Calculated results with some random noise added

formula	case	theory	result
ferroelectric orthorhombic HfO$_{2}$	tantalum–hydrogen defect pair (Ta$_{\mathrm{Hf}}$–H$_{\mathrm{i}}$)	approximate HSE06	pairing energy for Ta$_{\mathrm{Hf}}^{0}$ + H$_{\mathrm{i}}^{-1}$ -> (Ta$_{\mathrm{Hf}}$-H$_{\mathrm{i}}$)$^{-1}$ (positive if bound) 0.61 eV
GaN	carbon–lithium defect pair (C$_{\mathrm{Ga}}$–Li$_{\mathrm{Ga}}$)	approximate HSE06	pairing energy for C$_{\mathrm{Ga}}^{+1}$ + Li$_{\mathrm{Ga}}^{-1}$ -> (C$_{\mathrm{Ga}}$-Li$_{\mathrm{Ga}}$)$^{0}$ (positive if bound) 1.98 eV
monoclinic Ga$_{2}$O$_{3}$	fluorine–germanium defect pair (F$_{\mathrm{O}}$–Ge$_{\mathrm{Ga}}$)	approximate HSE06	pairing energy for Fermi energy at mid-gap (positive if bound) -0.46 eV